Within ML-r²SCAN+rVV10 with HSE06 band edges, the ditungsten carbide (101) (Pbcn)/tellurium dioxide (101) (P41212) interface (remark: this method failed a lab check) is found to have an electron barrier of 1.76 eV.

the scandium monosulfide (100) (Fm-3m)/Y6WO12(10-11) (R-3) interface was studied in ML-r²SCAN+rVV10 with HSE06 band edges (remark: this method failed a lab check), where its electron barrier equals 0.30 eV.

Within ML-r²SCAN+rVV10 with HSE06 band edges, the ScRh3(110) (Pm-3m)/InGaO3(10-10) (P63/mmc) interface (remark: this method failed a lab check) is found to have an electron barrier of 0.19 eV.

the zirconium silicon selenide (001) (P4/nmm)/palladium diselenide (001) (Pbca) interface was studied in ML-r²SCAN+rVV10 with HSE06 band edges (remark: this method failed a lab check), where its electron barrier equals 0.36 eV.

P63/mmc Be(0001) on I4/mmm Sr2ZnN2(110) was studied in ML-r²SCAN+rVV10 with HSE06 band edges (remark: this method failed a lab check), where its electron barrier equals 0.23 eV.

Within ML-r²SCAN+rVV10 with HSE06 band edges, the ScPt3(100) (Pm-3m)/lanthanum copper oxysulfide (102) (P4/nmm) interface (remark: this method failed a lab check) is found to have an electron barrier of 1.84 eV.

Fm-3m Al(100) on R-3m TlBiS2(01-12) was studied in ML-r²SCAN+rVV10 with HSE06 band edges (remark: this method failed a lab check), where its electron barrier equals -0.38 eV.

Within ML-r²SCAN+rVV10 with HSE06 band edges, the molybdenum disilicide (110) (I4/mmm)/lanthanum yttrium oxide (100) (Pnma) interface (remark: this method failed a lab check) is found to have an electron barrier of 2.63 eV.

Within ML-r²SCAN+rVV10 with HSE06 band edges, the aluminum(110) (Fm-3m)/aluminum niobate (001) (C2/m) interface (remark: this method failed a lab check) is found to have an electron barrier of 0.38 eV.

Within ML-r²SCAN+rVV10 with HSE06 band edges, the Sb2Te(0001) (P-3m1)/indium oxyfluoride (101) (Fddd) interface (remark: this method failed a lab check) is found to have an electron barrier of 0.06 eV.

P6/mmm YSi2(10-11) on R-3m SrZrN2(10-14) was studied in ML-r²SCAN+rVV10 with HSE06 band edges (remark: this method failed a lab check), where its electron barrier equals -0.17 eV.

Within ML-r²SCAN+rVV10 with HSE06 band edges, the silver(111) (Fm-3m)/zinc selenide (110) (F-43m) interface (remark: this method failed a lab check) is found to have an electron barrier of 0.94 eV.

the nickel disilicide (111) (Fm-3m)/CaPtO3(011) (Cmcm) interface, coincidence cell 2 was studied in ML-r²SCAN+rVV10 with HSE06 band edges (remark: this method failed a lab check), where its electron barrier equals 1.57 eV.

Within ML-r²SCAN+rVV10 with HSE06 band edges, the vanadium aluminum carbide (0001) (P63/mmc)/sodium telluride (110) (Fm-3m) interface (remark: this method failed a lab check) is found to have an electron barrier of 0.07 eV.

the nickel monoboride (010) (Cmcm)/zirconium diselenide (0001) (P-3m1) interface was studied in ML-r²SCAN+rVV10 with HSE06 band edges (remark: this method failed a lab check), where its electron barrier equals 0.19 eV.

the aluminum(100) (Fm-3m)/copper aluminum disulfide (110) (I-42d) interface, coincidence cell 2 was studied in ML-r²SCAN+rVV10 with HSE06 band edges (remark: this method failed a lab check), where its electron barrier equals 1.43 eV.